Calculated results with some random noise added

zinc-blende GaAs, nearest-neighbour pair of As at a site normally held by Ga and In occupying one Ga site by approximate HSE06 → +1/0 level relative to the VBM 1.09 eV
rock-salt MgO, Al_Mg-Ga_Mg complex by approximate HSE06 → binding energy, neutral complex from neutral partners 1.05 eV
α-quartz SiO2, Ge on Si's site next to interstitial K by approximate HSE06 (remark: the host may rearrange around Ge_Si–K_i(-1); the host may rearrange around K_i(-1)) → defect-pair binding energy for Ge_Si(0) + K_i(-1) → Ge_Si–K_i(-1) 3.79 eV
monoclinic ZrO2 (P21/c), C on O's site next to Sr on Zr's site by approximate HSE06 → stabilization energy of the pair in C_O(+1) + Sr_Zr(-2) → C_O–Sr_Zr(-1) 1.09 eV